Rough figures, taken from calculations and perturbed at random.

For orthorhombic germanium selenide (100) deposited on anti-Ruddlesden–Popper Ca$_4$Bi$_2$O(001), the approximate r²SCAN+rVV10 with HSE06 band edges electron barrier from the substrate into the film is about -0.76 eV.
Checked the approximate r²SCAN hole barrier from GaAs into Ge for the GaAs/Ge(110) interface and got about -0.6 eV.
Q: What is the approximate HSE pairing energy ((C$_{\mathrm{N}}$–C$_{\mathrm{N}}$)$^{×}$ formed from C$_{\mathrm{N}}^{×}$ + C$_{\mathrm{N}}^{×}$, positive = bound) for the carbon–carbon complex (C$_{\mathrm{N}}$–C$_{\mathrm{N}}$) in AlN (aluminum nitride)? A: about 0.3 eV.
With exchange and correlation described by approximate r²SCAN (VASP, relaxed, force limit: 0.01), the E$_{seg}$ relative to the bulk for the Se dopant occupying Si site 14 in the amorphous Ti$_{0.50}$Si$_{0.50}$ contact film on Si (wide sample 5, neighboring atoms: 5 Ti and 3 Si) is about -1.6 eV.
The hole barrier from the first layer into the second layer obtained with approximate dielectric-dependent hybrid with spin–orbit coupling for β-Al$_{0.5}$In$_{0.5}$GaO$_3$/β-Al$_{0.25}$Ga$_{1.75}$O$_3$, strained to β-Ga$_2$O$_3$ (010) (remark: this method failed a lab check: barrier for holes) is 0.13 eV.
We report the approximate HSE pairing energy (neutral pair from neutral constituents, positive = bound) for the tellurium–carbon complex (Te$_{\mathrm{As}}$–C$_{\mathrm{As}}$) in GaAs (gallium arsenide) as about 2.06 eV.
With exchange and correlation described by approximate r²SCAN, the impurity segregation energy (interface minus bulk GaN) for substitutional Be on the Al or Ga site at the Al$_{0.25}$Ga$_{0.75}$N/GaN(0001) heterointerface (2.85×10¹⁴ cm⁻²) is 0.0 eV.
In this work, the energy required to form a vacancy for Si migration by the vacancy mechanism in Cu (Fm-3m, fcc, on Cu's site, paired with a vacancy of Cu) at the approximate r²SCAN level is 1.24 eV.
If you need the work per unit area to separate the interface into two free surfaces for P-3m1 AgScSe2(10-10) on Pnma SrIn2O4(100), approximate r²SCAN+rVV10 gives about 1.11 J/m^2.
In this work, the pairing energy (Fermi energy at the valence band edge, positive = bound) for the oxygen–nitrogen complex (O$_{\mathrm{N}}$–N$_{\mathrm{O}}$) in sinoite (disilicon dinitride oxide) at the approximate HSE level is -0.23 eV.
The entry for O in place of N at the interface of Al0.25Ga0.75N on GaN(0001) (2.85×10¹⁴ per cm²) records the approximate HSE impurity segregation energy (interface minus bulk Al$_{0.25}$Ga$_{0.75}$N) as 0.01 eV.
The entry for an interstitial copper impurity at the film-substrate interface of Si$_{0.5}$Ge$_{0.5}$ on Si(110) (1.19×10¹⁴ cm⁻²) (remark: the alloy is an ordered stand-in) records the approximate r²SCAN interstitial site energy in the bulk-like region of Si$_{0.5}$Ge$_{0.5}$, referenced to the main interfacial site as about 0.2 eV.
When Ni(111) on MgO(001) (rock salt structure) is treated with approximate r²SCAN+rVV10 with HSE06 band edges, the φ$_{Bn}$ is 3.6 eV.
Approximate r²SCAN predicts the impurity segregation energy (interface minus bulk In$_{0.5}$Al$_{0.5}$P) for Bi in place of P at the interface of In0.5Al0.5P on In0.5Ga0.5P(001) (0.78×10¹⁴ per cm²) to be -0.2 eV.
Approximate r²SCAN | Na as an interstitial at the interface of GaAs on Ge(001) (0.78×10¹⁴ per cm²) | dopant segregation energy (interface minus Ge bulk) | about -0.01 eV
The approximate r²SCAN prediction for the migration barrier for 3D percolation of Mg$_{\mathrm{i}}$ diffusion in CdTe (cadmium telluride) (2+ charge state) is about 0.49 eV.
